Machine-learning estimates, not calculations

With surrogate r2SCAN+rVV10, we obtain for dinickel germanide (001) (Pnma)/Ta3AlC2(0001) (P63/mmc) a work of interfacial separation of 4.86 J m⁻².
Calculations on dysprosium dihydride (111) (Fm-3m)/Ti2GaN(0001) (P63/mmc) with surrogate r2SCAN+rVV10 yield a work of interfacial separation of 2.51 J m⁻².
With surrogate r2SCAN+rVV10, we obtain for zirconium pentatelluride (010) (Cmcm)/Y3Ge5(010) (Fdd2) a work of interfacial separation of 0.72 J m⁻².
Calculations on Fm-3m MgO(100) on Fm-3m MgS(100) with surrogate r2SCAN+rVV10 yield a work of interfacial separation of 0.48 J m⁻².